ordered Mg$_{2}$Sn$_{0.5}$Ge$_{0.5}$ in R-3m, rhombohedral (T = 300 K) was studied in ML-r2SCAN, where its thermal diffusivity due to phonons equals 3.38 mm²/s.
Within ML-r2SCAN + spin-orbit coupling, LiBSe$_{4}$O$_{14}$ in P3m1, trigonal is found to have a CB spin-splitting coefficient α of 0.0625 eV Å.
Within ML-r2SCAN, SrFe8P4 in I4/m is found to have a bulk resistivity × electron mean free path of 29.1 ×10⁻¹⁶ Ω m².
Sr$_{3}$MgO$_{4}$ in R3c, rhombohedral was studied in ML-r2SCAN, where its cell volume per atom equals 15.8 Å³/atom.